Machine-learning estimates, not calculations

monoclinic HfO₂ in #14, N interstitial migration, 3- charge state by ML-predicted r2SCAN → migration barrier 2.34 eV